Machine-learning estimates, not calculations

β-Ga2O3, gallium-vacancy-assisted migration of gallium-site rhenium, q = -3 / estimated HSE06 / migration barrier 2.75 eV